These calculated values have been blurred a little, so none is exact

With approximate HSE06, we obtain for Cu at an interstitial site next to one Hf atom in place of a host Si atom in quartz (SiO2) in P3221 (remark: the host may rearrange around Hf_Si–Cu_i(-1)) a ε(+1/-1) referenced to the valence band edge of 5.42 eV.